Summary
Ge2IrSe4
ML-estimated transverse speed of sound: 2.2 km/s